Estimates for ideal, clean interfaces

{"compound": "TmIn₃(110)/rhombohedral Al₂O₃(011̄2) interface", "method": "ML-r2SCAN+rVV10", "remark": "this method failed a lab check: work of separation", "work of separation [J/m²]": 1.22}
{"compound": "Fe(110)/BaAg₅(112̄1) interface", "method": "ML-r2SCAN+rVV10", "work of separation [J/m²]": 2.31}